Estimates, from a fitted model

Columns: ML-estimated thermal conductivity k [W/mK]; ML-estimated enthalpy of formation [eV/atom]
BaLi2SnTe4: 1.1, -1.03
CaDy2O4: 2.1, -3.71
SrPbS3AuF: 0.64, -1.27
YGePd: 13, -1.03
CuI2: 1.5, -0.23
Pr0.4Gd1.6O3: 2.3, -3.78
BeAl$_{1.98}$Cu$_{0.02}$O$_4$: 31, -3.41
BiPtSBr2: 0.9, -0.51